Values estimated by a neural network for materials that may not exist.

Task: estimate the ML-DFT (r2SCAN) result for O₁₃Tc₂Te₂Y₂ in P-1, no. 2.
Answer: conduction-band effective mass 9 m₀

Task: estimate the ML-r2SCAN+rVV10 result for C₅H₅BF₄KNO in Pbcm, no. 57.
Answer: conduction-band effective mass 6 m₀